Surrogate-model predictions

With ML-r²SCAN+rVV10, we obtain for ZrSi(210) with an Al3Sc(111) overlayer (remark: this method has passed no lab check, and failed one on pairs that react) a separation work of 2.51 J/m².
With ML-r²SCAN+rVV10, we obtain for B-terminated Mo2B(001) with a Ce(111) overlayer (remark: this method has passed no lab check, and failed one on pairs that react) a separation work of 3.45 J/m².
With ML-r²SCAN+rVV10, we obtain for Pt2Si3(10-10) [P6_3/mmc]/NiAl(110) [Pm-3m] an ideal work of separation (W_sep) of 2.59 J/m².
Calculations on CsCuO(100) [Cmcm]/SrY2O4(001) [Pnma] with ML-r²SCAN+rVV10 yield an ideal work of separation (W_sep) of 0.76 J/m².
With ML-r²SCAN+rVV10, we obtain for GaSb(100) [F-43m]/FeSe2(010) [Pnnm] an ideal work of separation (W_sep) of 0.65 J/m².
With ML-r²SCAN+rVV10, we obtain for MgF2(100) [P4_2/mnm]/Ag2GeO3(011) [P2_12_12_1] an ideal work of separation (W_sep) of 0.85 J/m².
With ML-r²SCAN+rVV10, we obtain for AlO2H(100) [Pnma]/FeAs2(101) [Pnnm] an ideal work of separation (W_sep) of 0.36 J/m².
Calculations on AgAlTe2(110) [I-42d]/TiO2(100) [P4_2/mnm] with ML-r²SCAN+rVV10 yield an ideal work of separation (W_sep) of 0.71 J/m².
Calculations on ScGe2(010) [Cmcm]/TaAs2(20-1) [C2/m] with ML-r²SCAN+rVV10 yield an ideal work of separation (W_sep) of 2.28 J/m².
With ML-r²SCAN+rVV10, we obtain for P63/mmc Pt2B(0001) on P63/mmc TiSe(10-10) an ideal work of separation (W_sep) of 1.96 J/m².
Calculations on Ni(001) on PdSi(111) (MnP structure) with ML-r²SCAN+rVV10 (remark: this method has passed no lab check, and failed one on pairs that react) yield a separation work of 4.17 J/m².
Calculations on Dy(0001) [P6_3/mmc]/ScGe(010) [Cmcm] with ML-r²SCAN+rVV10 yield an ideal work of separation (W_sep) of 2.08 J/m².